Estimated by a model fitted to DFT

rhombohedral Y2C (0001) with a cubic TiTc (100) overlayer was studied in ML-predicted r2SCAN+rVV10, where its ideal work of separation equals 3.21 J/m^2. Within ML-predicted r2SCAN+rVV10, R-3m PtTe(0001) on Ccce AuSn4(001) is found to have an ideal work of separation of 0.66 J/m^2.